# Neural-network predictions for materials that may not exist (not calculations)

* ZrTiAl5Ga3Se16 (C2/c): ML-r2SCAN+rVV10 compression modulus 33.1 GPa
* TaCoMg2 (P4/mmm): ML-r2SCAN meta-GGA compression modulus 87 GPa